# ML estimates for possibly hypothetical materials (not first-principles results)

melt-quenched amorphous Al-Si-Y-O (cation ratio Al:Si:Y = 65:24:11); an ML model of a learned potential; volumetric mass density 3.03 g/cm^3
melt-quenched amorphous germanium-arsenic-sulfur (26 at.% Ge, 37 at.% As and 37 at.% S); an ML model of a learned potential; volumetric mass density 3.67 g/cm^3
melt-quenched amorphous germanium-antimony-selenium (15 at.% Ge, 5 at.% Sb and 80 at.% Se); an ML model of a learned potential; volumetric mass density 4.16 g/cm^3
melt-quenched amorphous Si20.4Al18.8O44.4N16.4; an ML model of a learned potential; volumetric mass density 2.74 g/cm^3